Surrogate-model predictions

[ML-estimated r²SCAN+rVV10] HfO₂ (210) (polar orthorhombic hafnia structure)–Cu (111) interface (remark: this method failed a lab check: a work of adhesion's change between two substrates): W_sep = 1.17 J m-2
[ML-estimated r²SCAN+rVV10] trigonal Zr₅Te₆ (112̄0) on rhombohedral RbSmS₂ (0001) (remark: this method failed a lab check: work of separation): W_sep = 0.34 J m-2
[ML-estimated r²SCAN+rVV10] orthorhombic V₂MoO₈ (010) on monoclinic ZnAs₂ (100): W_sep = 0.75 J m-2
[ML-estimated r²SCAN+rVV10] cubic CoAl (110) on rhombohedral AlF₃ (101̄4) (remark: this method failed a lab check: work of separation): W_sep = 0.6 J m-2
[ML-estimated r²SCAN+rVV10] Pm-3m RuAl(110) on I4/mmm Bi2O2Te(103) (remark: this method failed a lab check: work of separation): W_sep = 1.98 J m-2
[ML-estimated r²SCAN+rVV10] cubic LaPb₃ (110) on cubic HfO₂ (110) (remark: this method failed a lab check: work of separation): W_sep = 1.51 J m-2
[ML-estimated r²SCAN+rVV10] orthorhombic PbBr₂ (001) on rhombohedral Bi₂Se₃ (0001): W_sep = 0.19 J m-2
[ML-estimated r²SCAN+rVV10] orthorhombic RuSb₂ (010) on tetragonal Bi₂O₂Te (101): W_sep = 0.55 J m-2
[ML-estimated r²SCAN+rVV10] MAX-phase Ti₂GaN (0001) on hexagonal close-packed Os (0001): W_sep = 5.84 J m-2
[ML-estimated r²SCAN+rVV10] face-centered cubic Rh (110) on hexagonal Hf₅Al₃N (101̄0): W_sep = 5.38 J m-2
[ML-estimated r²SCAN+rVV10] P63/mmc Mg(0001) on F-43m BeTe(111)B (remark: this method failed a lab check: work of separation): W_sep = 0.58 J m-2
[ML-estimated r²SCAN+rVV10] P4/mbm YB4(100) on Fm-3m Au(110): W_sep = 3.05 J m-2
[ML-estimated r²SCAN+rVV10] trigonal Ti₆O (0001) on hexagonal TaS₂ (0001): W_sep = 3.41 J m-2
[ML-estimated r²SCAN+rVV10] P3121 IrGe4(10-11) on Fm-3m CaTe(100) (remark: this method failed a lab check: work of separation): W_sep = 0.78 J m-2
[ML-estimated r²SCAN+rVV10] Pm-3m PbTiO3(100) on Fm-3m CaS(100): W_sep = 1.71 J m-2
[ML-estimated r²SCAN+rVV10] Al(001) on Sr2TiO4(001) (K2NiF4 structure) (remark: this method failed a lab check: a work of adhesion's change between two substrates): W_sep = 1.03 J m-2
[ML-estimated r²SCAN+rVV10] β-Co (100) on hexagonal K₃Sb (0001) (remark: this method failed a lab check: work of separation): W_sep = 0.53 J m-2
[ML-estimated r²SCAN+rVV10] Sr₂TiO₄ (001) (K2NiF4 type)–Ce (111) interface (remark: this method failed a lab check: a work of adhesion's change between two substrates): W_sep = 1.69 J m-2
[ML-estimated r²SCAN+rVV10] hexagonal Co (0001) on hexagonal Li₃P (0001) (remark: this method failed a lab check: work of separation): W_sep = 1.73 J m-2
[ML-estimated r²SCAN+rVV10] α-Co₂Si (100) on cubic Ta₃Al₂C (100): W_sep = 5.91 J m-2
[ML-estimated r²SCAN+rVV10] cubic K₂SiF₆ (110) on orthorhombic LaGaO₃ (001): W_sep = 0.53 J m-2
[ML-estimated r²SCAN+rVV10] hexagonal Hf₂S (0001) on cubic Ge (111) (remark: this method failed a lab check: work of separation): W_sep = 3.09 J m-2
[ML-estimated r²SCAN+rVV10] LiNbO₃ (112̄0) (lithium niobate type)–Bi (0001) interface (remark: this method failed a lab check: a work of adhesion's change between two substrates): W_sep = 0.29 J m-2
[ML-estimated r²SCAN+rVV10] Fm-3m BaO(100) on Pbam Bi2Al4O9(001): W_sep = 0.83 J m-2
[ML-estimated r²SCAN+rVV10] cubic Fe (110) on cubic Rb₂Se (110) (remark: this method failed a lab check: work of separation): W_sep = 0.91 J m-2
[ML-estimated r²SCAN+rVV10] CsCl-type TiRe (100) on rhombohedral perovskite CsGeI₃ (112̄0) (remark: this method failed a lab check: work of separation): W_sep = 1.85 J m-2
[ML-estimated r²SCAN+rVV10] hexagonal Pm (0001) on trigonal SiO₂ (101̄0) (remark: this method failed a lab check: work of separation): W_sep = 3.11 J m-2
[ML-estimated r²SCAN+rVV10] AgMg(110) on NbC(001) (rock salt structure) (remark: this method has passed no lab check, and failed one on pairs that react): W_sep = 1.58 J m-2
[ML-estimated r²SCAN+rVV10] tetragonal PdHg (110) on tetragonal TaTe₄ (100): W_sep = 0.92 J m-2
[ML-estimated r²SCAN+rVV10] C2/m NbAs2(20-1) on P6222 NbGe2(10-10): W_sep = 2.29 J m-2
[ML-estimated r²SCAN+rVV10] cubic InSb (110) on trigonal BeF₂ (011̄1): W_sep = 0.53 J m-2
[ML-estimated r²SCAN+rVV10] hexagonal Dy (101̄0) on cubic LaRu₂ (111): W_sep = 2.74 J m-2